La5Be4Ni3B3N7 (P4/nmm) was studied in ML-r²SCAN, where its Ranganathan–Ostoja-Starzewski anisotropy index equals 0.251.
Fe7CoIr24 (I4/mmm) was studied in ML-r²SCAN, where its lowest bulk plasmon energy equals 20.3 eV.